Estimates from a network trained on simulations for real and hypothetical materials.

We ran ML-r2SCAN+rVV10 on AuSn(10-10) [P6<sub>3</sub>/mmc] on top of FeB(010) [Cmcm] and found that its contact potential difference Φ(AuSn) − Φ(FeB) is -0.13 eV.